V6PdIn (Pm-3) by ML-DFT (r2SCAN) → Drude plasma frequency 1.85 eV
Rh2ZnSn (Pmmn) by ML-DFT (r2SCAN) → Drude plasma frequency 5.28 eV
ScIrInAl4 (P4/mmm) by ML-DFT (r2SCAN) → Drude plasma frequency 4.63 eV
MgCuGa6 (P4/mmm) by ML-DFT (r2SCAN) → Drude plasma frequency 7.72 eV
Ho5Dy4Mg (I4/m) by ML-DFT (r2SCAN) → plasma energy ħω_p (r2SCAN) 2.31 eV
MnNi2Bi (P-3m1) by ML-r²SCAN+rVV10 → Drude plasma frequency 4.74 eV
Ag3AlF8 (C222) by ML-r²SCAN+U → Drude plasma frequency 0.58 eV
Tb2PGe3 (Pnma) by ML-DFT (r2SCAN) → Drude plasma frequency 3.07 eV
ScRu2Si2 (I4/mmm) by ML-DFT (r2SCAN) → Drude plasma frequency 4.71 eV
Sr6Sc2SnPd2Pt (I4/mmm) by ML-r²SCAN+rVV10 → Drude plasma frequency 1.85 eV
GaSi10Sn (Cmce) by ML-DFT (r2SCAN) → Drude plasma frequency 2.31 eV
PmCo3Ge2 (P6/mmm) by ML-DFT (r2SCAN) → Drude plasma frequency 3.27 eV
Sr15Mg12Zn7InSn3 (R3m) by ML-DFT (r2SCAN) → Drude plasma frequency 1.93 eV
BaAl2As2 (P63/mmc) by ML-r²SCAN+rVV10 → Drude plasma frequency 1.17 eV
Fe2Pd8Au (C2/m) by ML-DFT (r2SCAN) → Drude plasma frequency 4.45 eV
Sc4Ru2NiSn (P-3m1) by ML-DFT (r2SCAN) → Drude plasma frequency 3.51 eV